Output of a DFT surrogate for real and hypothetical materials

Formula, Space group, System, Functional, Remark, Result
La₈FeTe₆As₆Rh₄, "P2₁/c, monoclinic", -, ML-r²SCAN+rVV10, -, energy of formation -1.41 eV per atom
Im-3m Ta(111) on I4/mmm WSi2(110), -, -, ML-r²SCAN+rVV10, this method failed a lab check, work of separation 4.39 J/m²
In₀.₄₃₇₅Ga₀.₅₆₂₅As₀.₂₅P₀.₇₅/In₀.₉₃₇₅Ga₀.₀₆₂₅As₀.₅P₀.₅ heterojunction (substrate: GaSb(001)), -, -, ML-HSE06 with spin–orbit coupling, this method failed a lab check, hole barrier from the first layer into the second 0.14 eV
Ca₃Na₂Ge₃O₁₀, "C2/c, monoclinic", -, ML-PBE0, -, energy of formation -2.31 eV per atom
Ag2CdSiS4, Pmn21, "Ce on Cd's site, in the growth that favours it most", ML-r²SCAN with HSE06 band edges, further charges may be stable, formation energy with Fermi level in mid gap 1.25 eV
Al₂Co₃C₂, "Cmmm, orthorhombic", -, "ML-r²SCAN, quasi-harmonic to first order", -, mean linear thermal expansion at 300 K by r2SCAN 8.5 10⁻⁶/K
KSnAs₂F₈, "P3̄, trigonal", -, ML-r2SCAN meta-GGA, -, mean electron mass 2.9 electron masses
melt-quenched amorphous Te₃₄Se₂₅In₂₂Sb₁₉, -, -, ML-r²SCAN with HSE06's shift, a learned potential made the glass; this method failed a lab check, estimated Tauc gap 0.98 eV
ScYSe₃(010) slab, "Cmcm, orthorhombic", -, ML-r2SCAN meta-GGA, -, surface energy 0.63 J/m²
In₃CuSe₅, "P1, triclinic", -, ML-r²SCAN+rVV10, -, hole mass 0.86 m_e
LiK₂NF₆, "Fm3̄m, cubic", -, ML-r²SCAN+U, -, mean electron mass 3.5 electron masses
ZnGeTeO₆, "P321, trigonal", -, ML-r2SCAN meta-GGA, -, hole mass 6.4 m_e
InₓGa₁₋ₓAs (x = 0.3125)/In₀.₂₅Al₀.₇₅As₀.₂₅P₀.₇₅ heterojunction (substrate: Zn₀.₆₂₅Cd₀.₃₇₅Se(001)), -, -, ML-HSE06 with spin–orbit coupling, this method failed a lab check, electron barrier from the first layer into the second 0.42 eV
Y2V3O9, P21, -, ML-r²SCAN+U, -, hole mass 10.6 m_e
Ba2AlSi2O6N, P-421m, (201) surface, ML-r2SCAN meta-GGA, -, ionization potential 4.89 eV
ScAl₃(100) on a BaSnO₃(100) substrate, -, -, ML-r²SCAN+rVV10, this method failed a lab check, work of separation 2.88 J/m²
Ba₂SnB₅Os₄Pd₄, "P4/mmm, tetragonal", -, ML-r2SCAN meta-GGA, -, plasma frequency 3.32 eV
BaGaS2F, P4/mmm, -, ML-r2SCAN meta-GGA, -, estimated band gap 0.41 eV
SnMgCaS₄(031) slab, "Pmc2₁, orthorhombic", from the bulk band edges, ML-r²SCAN+rVV10, -, ionization potential 6.22 eV
melt-quenched amorphous Ti₀.₆Br₀.₄ (1.923 g/cm3), -, -, ML-r²SCAN+rVV10, a learned potential made the glass, formation energy -0.64 eV/atom
melt-quenched amorphous Zr₀.₅₆Hf₀.₄₄O₁.₈₃N₀.₁₂, -, -, ML-r²SCAN+rVV10, a learned potential made the glass, formation energy -3.55 eV/atom
amorphous S66Zr24La10 oxynitride with 16% N, -, -, ML-r²SCAN+rVV10, a learned potential made the glass, formation energy -2.24 eV/atom
Ca₅C₃BrNO₆, "R3̄m, rhombohedral", "interstitial oxygen (Oᵢ), growth conditions giving the lowest defect formation energy", ML-r²SCAN with HSE06 band edges, further charges may be stable, formation energy with Fermi level in mid gap 2.14 eV
"melt-quenched amorphous HfO₂-ZrO₂-Ta₂O₅-La₂O₃ (33.7 mol% ZrO₂, 11 mol% Ta₂O₅ and 5.2 mol% La₂O₃, balance HfO₂)", -, -, ML-r²SCAN+rVV10, a learned potential made the glass, formation energy -3.59 eV/atom